Estimated by a model fitted to DFT

{"formula": "wurtzite AlN", "case": "one Ca atom in place of a host Al atom directly beside the Na interstitial", "xc": "ML-estimated HSE06", "remark": "shallow levels aren't counted", "transition level below conduction band (+2/+1) [eV]": 5.54}